Estimated by a model fitted to DFT

ML-estimated HSE06 run on m-HfO2, complex of Nb on the Hf site and C on the Hf site (remark: shallow levels aren't counted) finished: (-1/-2) thermodynamic transition level above the valence band edge = 4.34 eV
ML-estimated HSE06 run on c-BN, complex of Mo on the B site and Fe on the B site (remark: shallow levels aren't counted) finished: (-1/-2) thermodynamic transition level above the valence band edge = 5.51 eV
ML-HSE06 run on wurtzite AlN in P63mc, Nb on Al's site next to Zr on Al's site (remark: shallow levels aren't counted) finished: (+1/0) thermodynamic transition level above the valence band edge = 4.1 eV
ML-estimated HSE06 run on HfZrO4 in Pc, complex of Ta on the Zr site and Si on the Hf site, long-range-ordered alloy (remark: shallow levels aren't counted) finished: (+2/+1) thermodynamic transition level above the valence band edge = 0.81 eV